Approximate values: calculated results with some random noise added.

Turning to a-Ti0.50Si0.50/Si interface model 11 with Sb_Si in plane 4 (site 1, 4 Si in the first shell), the approximate r²SCAN (VASP, relaxed) n-SBH change amounts to -0.6 eV.
Method: approximate DFT (r2SCAN); property: interfacial interstitial energy relative to the main interface site; structure: interstitial Br at the Ge/Si(001) interface (1.69×10¹⁴ per cm²); value: about -0.04 eV.
With approximate hybrid DFT (HSE06), the three-dimensional migration energy for Sb_i migration in zinc-blende boron nitride (q = +3) (remark: r2SCAN's barrier changed by -0.38 eV from the smaller supercell to the larger, so it may not be converged in the cell's size) is about 6.00 eV.
In this work, the CBM of the top layer relative to the bottom layer for a vertical WSeTe/PtSTe heterostructure of monolayers at the approximate r²SCAN+rVV10 with HSE06 band edges level is about 0.1 eV.
System: diffusion of the Co_Ag-V_Ag complex in Ag (silver); functional: approximate DFT (r2SCAN); E_form(vacancy): about 0.7 eV.
Approximate PBE0 | a vacancy of Hf next to interstitial Li in monoclinic HfO2 (P21/c) (remark: the host may rearrange around v_Hf–Li_i(0)) | metastable transition level ε(0/1-) measured from the VBM | about 1.9 eV
Property: metastable transition level ε(1+/0) measured down from the CBM; system: F on O's site next to P on Si's site in alpha-quartz SiO2 (P3221); approximate hybrid DFT (HSE06) value: about 5.09 eV.
The table lists the approximate r²SCAN+rVV10 work of separation for a Bi(0001)/Al-terminated 211 MAX-structured V2AlC(0001) stack as about 0.4 J m-2.
For Pd_i migration in wurtzite beryllium oxide (q = 0), approximate hybrid DFT (HSE06) gives the barrier to migration along the (0 0 1) plane as 0.5 eV.
We consider the (Ta_Hf + Si_Hf) complex in ferroelectric orthorhombic hafnium oxide, for which the approximate hybrid DFT (HSE06) metastable transition level ε(2-/3-) measured down from the CBM is 0.62 eV.
For diffusion of the Mg_Ti-V_Ti complex in hcp titanium, approximate DFT (r2SCAN) gives the binding energy of the solute-vacancy pair (positive when bound) as about 0.12 eV.
As for the (H_i + V_Mg) complex in MgO (magnesium oxide), the binding energy for neutral pair from neutral constituents (positive means attraction) with approximate hybrid DFT (HSE06) comes out at about 7.20 eV.
The value we adopt for the approximate hybrid DFT (HSE06) binding energy for neutral pair from neutral constituents (positive means attraction) of the (V_O + Y_Zr) complex in monoclinic zirconia (P21/c) is about 3.65 eV.
Estimated [0 0 1] migration barrier for Ca_i migration in orthorhombic disilicon dinitride oxide (q = +2) (approximate DFT (r2SCAN)): about 1.14 eV.
Note that the approximate PBE0 binding energy for V_O[1+] + V_O[1+] → (V_O-V_O)[2+] (positive means attraction) for the (V_O + V_O) complex in sapphire (alumina) is 0.30 eV.
Property: binding energy for neutral pair from neutral constituents (positive means attraction); system: the (Sn_Ga + F_O) complex in β-gallium oxide; approximate hybrid DFT (HSE06) value: -0.28 eV.
As for Be on Al's site next to a vacancy of N in wurtzite AlN (P63mc), the binding energy for p-type limit, E_F = E_v (positive means attraction) with approximate hybrid DFT (HSE06) comes out at about 2.28 eV.
